Output of a DFT surrogate for known or invented materials (not first-principles results)

We ran ML-r²SCAN on MgRhZn$_{11}$ (space group C2/m) and found that its reflectivity at 650 nm is 69.7 %. We ran ML-r2SCAN+U and HSE06 on Yb2Ni2Mo2S2O15 (space group Iba2) and found that its frequency of the strongest IR mode is 958 cm^-1.